# Neural-network predictions (not simulated directly)

compound  space group  system  method  remark  result
AuGaF  No. 198  Ga_F–F_Ga double antisite, charge: 0  ML-r²SCAN+rVV10  -  formation energy of a close antisite pair 2.7 eV
In2Hf2O7  No. 12  vanadium replacing indium  ML-DD-RSH-CAM  further charges may be stable  (-1/0) CTL above the VBM 5.0 eV
In2WN2  No. 174  -  ML-r²SCAN, from the Fermi surface  -  mean plasma frequency 4.8 eV
LaB3N4  P-62c  -  ML-r²SCAN  -  directionally averaged lattice thermal conductivity κ_l at room temperature for a monoisotopic composition (Peierls–Boltzmann equation, r2SCAN) 20 W m-1 K-1
Ir(111) on TaN-ended Ta2N(−12−11) (ε-Fe2N structure)  -  -  ML-r²SCAN+rVV10  this method failed a lab check  work of separation 5.3 J/m2
Y5Bi2N3O6  No. 25  -  ML-DD-RSH-CAM  -  predicted bandgap energy 1.8 eV
RbZr9Al6Cu4Sb  No. 62  -  ML-r²SCAN  -  intraband plasma frequency 1.8 eV
MgAl2Ru3O10  No. 38  -  ML-HSE  -  low-frequency dielectric constant 14
Se solute in hcp Co at 750 K  -  -  ML-r²SCAN  -  free energy of solute segregation to grain boundaries -0.7 eV
Ti3CdNi21Au3  No. 29  -  ML-r²SCAN  -  intraband plasma frequency 2.7 eV
SrSnTeO6  P312  -  ML-r²SCAN+rVV10  -  modulus of rigidity (G) 49 GPa
BeSiAsP  No. 9  niobium replacing silicon, in the growth limit that most favours this defect  ML-r²SCAN with HSE06 band edges  further charges may be stable  formation energy ΔE_f with the Fermi level at the center of the bandgap 2.7 eV
amorphous Si67C21La12 oxynitride with 5% N  -  -  ML-r²SCAN with HSE06's shift  a learned potential made the glass; this method failed a lab check  predicted Tauc-plot optical bandgap 6.0 eV
CoI64  No. 166  -  ML-r²SCAN  -  modulus of rigidity (G) 3.7 GPa
ScSi(111)/AlN(10-10)  -  -  ML-r²SCAN+rVV10 with HSE06 band edges  this method failed a lab check  n-type Schottky barrier height 2.5 eV
Zr10Ni36Ge6P17  No. 139  -  ML-r²SCAN, quasi-harmonic to first order  -  α_V/3 at room temperature (r2SCAN) 11 10⁻⁶/K
MgAg2In  No. 225  neutral vacancy on the magnesium sublattice, Mg-rich chemical potentials  ML-r²SCAN  -  defect formation energy 0.8 eV
CaIr2P2  No. 154  sodium interstitial defect, in the growth limit that most favours this defect  ML-r²SCAN with HSE06 band edges  further charges may be stable  formation energy ΔE_f with the Fermi level at the center of the bandgap 2.5 eV
Ba2PtIn2TeAs2  P3m1  (01-13) surface  ML-r²SCAN+rVV10  -  γ_surf 0.7 J/m2
Mg2Sb2O7  No. 227  temperature: 300 K  ML-r²SCAN  -  isotopically pure κ_ph 6 W m-1 K-1
a-HfO2 covered by Al3W  -  -  ML-r²SCAN  a learned potential made the glass  ideal work of separation with unrelaxed surfaces 1.9 J/m2
amorphous 60HfO2–27ZrO2–13BaO (mol%)  -  -  ML-r²SCAN+rVV10  a learned potential made the glass  mass density 7.7 g/cm3
Ca2CuIn  No. 12  -  ML-r²SCAN  -  enthalpy of formation -0.3 eV per atom
ScPSe4  No. 14  -  ML-r²SCAN+rVV10  -  modulus of rigidity (G) 11 GPa